Rough figures, taken from calculations and perturbed at random

Crystal  Space group  Case  Functional  Stabilization energy of the pair in Ca_Al(-1) + La_Al(0) → Ca_Al–La_Al(-1) [eV]
alpha-Al2O3  R-3c  substitutional La on the Al site next to one Ca atom in place of a host Al atom  approximate HSE06  0.17